# Properties predicted by machine learning for real and hypothetical materials (not first-principles results)

We ran ML-r²SCAN on KBiZnTe3 in No. 11 (temperature: 300) and found that its average LTC at 300 K excluding isotope scattering, from r2SCAN Boltzmann transport calculations is 0.69 W m-1 K-1.
We ran ML-r²SCAN on dilute-limit Al incorporation in Se in No. 225 and found that its enthalpy of solution from the pure element is -1.74 eV.
When Ibam SiS2(010) on Fm-3m ThO2(110) is calculated with ML-r2SCAN+rVV10 (remark: this method failed a lab check), the interfacial work of separation is 0.31 J m-2.
We ran ML-r2SCAN+rVV10 with HSE06 band edges on Ag(111) in contact with SiC(10−10) (4H type) and found that its n-type Schottky barrier is 1.76 eV.
We ran ML-r2SCAN+rVV10 on the (0 1 0) facet of Ca7Pm5Ga2Sn2P4 in No. 10 and found that its surface energy γ is 1.01 J m-2.
When the (0 1 -1) facet of K3LiMn3AlS8 in No. 1 is calculated with ML-r²SCAN, the ionisation energy is 4.38 eV.
We ran ML-r2SCAN+rVV10 with HSE06 band edges on interstitial H in Cs2Ni3S4 in P63/mmc (remark: further charges may be stable) and found that its (+/0) defect level above the top of the valence band is 0.93 eV.
When Cr3Ga8Ag3Te17 in No. 215 is calculated with ML-r²SCAN, the ħω_p is 1.09 eV.
We ran ML-r2SCAN+rVV10 on a learned potential's paths on Al diffusing interstitially in InAl4As5 in No. 5 (ion charge: 3, path: the easiest) and found that its E_mig is 1.19 eV.
We ran ML-r²SCAN on the (0 0 1) facet of Sm5Cu2Bi in No. 140 and found that its WF is 3.57 eV.
When Mg(0001) [P6_3/mmc] on C(100) [Fd-3m] is calculated with ML-r2SCAN+rVV10 (remark: this method failed a lab check), the interfacial work of separation is 3.28 J m-2.
We ran ML-r²SCAN on a crystalline Ta3W gate on a-HfSiO4 (remark: a learned potential made the glass) and found that its work of separation with slabs frozen at the interface geometry is 2.46 J m-2.